Estimates, from a fitted model

# ML-estimated incompressibility [gigapascals]; ML-estimated melting point [K]; ML-estimated total thermal conductivity [W/(cm K)]
CeMn4Sb12: 63, 1100, 0.0171
Y0.52Zr0.48Fe2: 120, 1600, 0.127
NaBa2SiO4F: 74, 1800, 0.0143
CaBSbH: 42.5, 1100, 0.0494
Nb3C2: 262, 3000, 0.321
SrGa2O0.04S3.96: 42.7, 1400, 0.0175
VGeMo: 206, 2000, 0.068
NiI [F-43m]: 30.1, 920, 0.149